Machine-learned estimates follow: all values approximate what the named method would give, and none is a calculation or measurement. Some random noise has been added.

ML-predicted HSE06 hybrid DFT predicts the pairing energy for neutral pair from neutral constituents (> 0 is attractive) for Co on Si's site next to Pd on Ge's site in zinc-blende SiGe (F-43m, an ordered alloy) to be 0.07 eV.
If ML-predicted HSE06 hybrid DFT is used for the defect in germanium (Ge) made by adding a single tungsten interstitial to the S3V cluster, the resulting interstitial detachment energy (cost of moving the added interstitial far from the cluster, all species neutral) is about 2.0 eV.
Within the ML-predicted HSE06 hybrid DFT approximation, the binding energy Eb for neutral pair from neutral constituents (energy released on pairing) for In on Si's site next to Re on Si's site in diamond cubic Si (Fd-3m) takes the value about 0.3 eV.
ML-predicted HSE06 hybrid DFT puts the E_b (positive if bound) for neutral pair from neutral constituents for a P_Si-Mn_Si pair in silicon at 2.10 eV.
The ML-predicted HSE06 hybrid DFT functional places the binding energy (positive if they attract) (between neutral defects) for the Mn–La complex (Mn_{i}–La_{Si}) in elemental silicon (Si) at 2.0 eV.
The ML-predicted HSE06 hybrid DFT result for the E<sub>bind</sub> (positive if bound) for neutral pair from neutral constituents of In on Ge's site next to interstitial Na in zinc-blende SiGe (F-43m, an ordered alloy) is about 1.44 eV.
The ML-predicted HSE06 hybrid DFT number for the interstitial-to-cluster binding energy of a vacancy whose nearest neighbours include four Zn in diamond cubic Si (Fd-3m, cubic) after capturing an interstitial nickel atom (remark: all defects neutral) is 1.6 eV.
Next is a single scandium interstitial trapped by the vacancy-dopant cluster SbV in Si-I, where ML-predicted HSE06 hybrid DFT puts the interstitial detachment energy (cost of moving the added interstitial far from the cluster, all species neutral) at about 3.38 eV.
According to ML-predicted HSE06 hybrid DFT, the pairing energy (positive = bound) for neutral defects for Bi on Si's site next to interstitial Pd in zinc-blende SiGe (F-43m, an ordered alloy) equals 0.3 eV.
Within ML-predicted HSE06 hybrid DFT, the attachment energy (one extra neutral interstitial joining a neutral cluster, positive if bound) for a single vanadium interstitial added to a monovacancy with one Sn substituted in its first shell in Si comes to about 2.27 eV.
Estimated stepwise interstitial binding energy for the defect in diamond-cubic Ge (Fd-3m, No. 227) made by adding a single sodium interstitial to a vacancy decorated with four Se on adjacent substitutional sites (remark: all defects neutral) (ML-predicted HSE06 hybrid DFT): about 1.9 eV.
Using ML-predicted HSE06 hybrid DFT, we find that the binding energy Eb for neutral defects (energy released on pairing) for interstitial Co next to interstitial Mo in diamond-cubic Ge (Fd-3m) is 1.22 eV.
We consider Fe on Si's site next to Mg on Si's site in diamond cubic Si (Fd-3m), for which the ML-predicted HSE06 hybrid DFT Eb (isolated defects minus complex) for neutral pair from neutral constituents is 1.0 eV.
Turning to Fe on Ge's site next to Fe on Ge's site in diamond-cubic Ge (Fd-3m), the ML-predicted HSE06 hybrid DFT binding energy of the complex (energy cost of separating the pair) for neutral defects amounts to 1.42 eV.
ML-predicted HSE06 hybrid DFT puts the pairing energy for neutral defects (> 0 is attractive) for the complex formed by a tantalum interstitial and a gold substitutional (Taᵢ–Au_Ge) in diamond-cubic Ge (Fd-3m) at 1.70 eV.
The ML-predicted HSE06 hybrid DFT result for the attachment energy (one extra neutral interstitial joining a neutral cluster, positive if bound) of an extra iron atom between lattice sites held at a monovacancy with three C substituted in its first shell in diamond-cubic germanium is 3.0 eV.
ML-predicted HSE06 hybrid DFT predicts the interstitial binding energy (relative to the existing neutral cluster and a distant neutral interstitial, positive if bound) for a single manganese interstitial attached to a single N4V defect in Si to be 0.43 eV.
As for one sulfur atom in an interstitial position bound to a vacancy whose nearest neighbours include two Sb in diamond cubic Si (Fd-3m), the sequential binding energy (energy with which the preformed neutral cluster holds one further neutral interstitial) with ML-predicted HSE06 hybrid DFT comes out at 3.4 eV.
